Surrogate-model predictions

According to estimated HSE06, W interstitial, q = +4 in SiC (4H) has a long-range migration barrier of 2.44 eV.